According to ML-r2SCAN+U, Nb5Ni10O28Sc3 (P-3) has a mh* of 9.5 m₀.
According to ML-r2SCAN+rVV10, C4H14MgN2O10P2 (P21) has a mh* of 14.0 m₀.
According to ML-r2SCAN+rVV10, Ra6Sr4Pu3SnS23 (Cm) has a mh* of 3.6 m₀.
According to ML-r2SCAN+rVV10, ordered Hg0.75Mg0.25I1.5Cl0.5 (C2/m) has a mh* of 1.43 m₀.
According to ML-r2SCAN+U, Mg3Sc2Co3Ni2Ru5O25 (P21/c) has a mh* of 6.0 m₀.
According to ML-r2SCAN+U, I2Mn2O9Ru2 (P-3c1) has a mh* of 2.77 m₀.
At the ML-r2SCAN level, CCa2O4 (I4/mmm) shows a mh* of 1.61 m₀.
At the ML-r2SCAN level, T-gadolinium orthotantalate shows a mh* of 3.01 m₀.